Estimates, from a fitted model

# ML-estimated average volume per atom [Å³]; ML-estimated total thermal conductivity [W/(cm K)]; ML-estimated formation enthalpy [eV/atom]; ML-estimated polycrystalline bulk modulus [GPa]
Er7Fe2Hg2, 24.3 0.0098 -0.29 71
CoHI5O4, 25.0 0.0124 -0.50 17.3
Cs2HYbCl6, 29.7 0.0090 -2.2 17.9
NaCrO4, 14.21 0.0270 -1.7 28.9
ZrV2H2O6, 9.82 0.0362 -2.5 135
Cs2NiH4, 22.2 0.0115 -0.26 12.0
Ba2ErF7, 16.06 0.0209 -4.3 65
MnGaI5·2H2O, 25.4 0.0100 -0.9 13.2
Br0.9Cl0.1H6ZnC3PO3, 12.21 0.0123 -0.73 16.1
Ca3BPO3, 16.35 0.0427 -2.7 67
FeGe3H2O10Rb3, 15.59 0.0151 -1.8 48.2
Li3V5H24O26, 9.50 0.0150 -1.5 28.2
NaLi2VF6, 11.22 0.0236 -3.2 52
Cs2MoBr5O, 33.6 0.00468 -1.5 10.5
AsIn4Y, 24.9 0.184 -0.43 55
Ce2H4AgS2N3, 14.01 0.0279 -1.0 52
Mg1.6Ni0.4SiO4, 10.15 0.0470 -3.0 149
Y2WFeO6, 12.01 0.0317 -2.9 163
K9Mn3S10Tm, 28.0 0.0118 -1.4 27.0
Na2GeH6, 11.31 0.0220 -0.04 17.0
I4/mmm Y2RhC2, 16.21 0.126 -0.59 128
RbAl11O17, 10.62 0.068 -3.4 165
Ba13Ge6Sn8As22, 29.5 0.0113 -0.74 41.6
Ba19In9P9, 35.4 0.0102 -0.8 31.3
NaCeH2Se2O9, 13.13 0.0169 -1.7 46.4
MgFe2, 14.15 0.212 0.02 101
Cs3Zn2Br5, 37.2 0.00420 -1.7 12.9
AlH2PF10, 12.08 0.0161 -2.8 13.8
IrLi2O11Si4, 11.23 0.0381 -2.6 85
monoclinic CrH12Tb4Br2O4 (P21/c), 12.37 0.0180 -1.4 45.9
EuMn0.02Cu4.98In, 16.26 0.364 -0.19 87
BaCdSeO, 24.1 0.0173 -1.9 53